Machine-learning estimates for real and hypothetical materials (not calculations)

Task: estimate the ML-r²SCAN result for Ba2Sr6Zn4In4Ge3As3 (P-4m2).
Answer: imaginary part of the dielectric constant due to interband transitions at 0.75 eV 9.5

Task: estimate the ML-r²SCAN result for HfCa3 (P63/mmc).
Answer: imaginary part of the dielectric constant due to interband transitions at 0.75 eV 37.7

Q: What does ML-r²SCAN give for TiSi$_{3}$Sb$_{2}$ (I4mm)?
A: The imaginary part of the dielectric constant due to interband transitions at 0.75 eV is 23.3.

Task: estimate the ML-r²SCAN+rVV10 result for Li2Cu2UTe4 (C2/m).
Answer: imaginary part of the dielectric constant due to interband transitions at 0.75 eV 5.5

Q: What does ML-r²SCAN give for Co$_{2}$Si (P4/nmm)?
A: The imaginary part of the dielectric constant due to interband transitions at 0.75 eV is 43.5.

Q: What does ML-r²SCAN give for Al$_{2}$Au$_{4}$La$_{3}$ (C2/m)?
A: The imaginary part of the dielectric constant due to interband transitions at 0.75 eV is 54.

Q: What does ML-r²SCAN+rVV10 give for AmOBr (P4/nmm)?
A: The imaginary part of the dielectric constant due to interband transitions at 0.75 eV is 2.47.

Task: estimate the ML-r²SCAN result for ZnZrSc (I4mm).
Answer: imaginary part of the dielectric constant due to interband transitions at 0.75 eV 43.9

Task: estimate the ML-r²SCAN result for Ga$_{4}$Pd$_{2}$CaBa (Amm2).
Answer: imaginary part of the dielectric constant due to interband transitions at 0.75 eV 46.0

Q: What does ML-r²SCAN give for Ag$_{8}$Zn$_{4}$Zr$_{3}$Mg (Pmm2)?
A: The imaginary part of the dielectric constant due to interband transitions at 0.75 eV is 52.

Q: What does ML-r²SCAN give for Pd$_{2}$Ta$_{3}$Ti (P$\bar{3}$m1)?
A: The imaginary part of the dielectric constant due to interband transitions at 0.75 eV is 77.

Q: What does ML-r²SCAN give for Pd$_{2}$IrHf (P4/mmm)?
A: The imaginary part of the dielectric constant due to interband transitions at 0.75 eV is 24.4.